formula; space group; method; remark; result
SrLaFe3Mo2O12; P1; ML-PBEsol+U; -; static dielectric constant 39.4
amorphous Sb32In25S43; -; ML-r2SCAN with HSE06's shift; "a learned potential made the glass; this method failed a lab check"; predicted Tauc gap 0.54 eV
Pb(001) on Ca-ended CaTiO3(010) (orthorhombic perovskite structure); -; ML-r2SCAN+rVV10 with HSE06 band edges; -; electron barrier 1.30 eV
AgCdZnAlTe4; I-4; ML-DFT (r2SCAN); -; electronic permittivity 7.76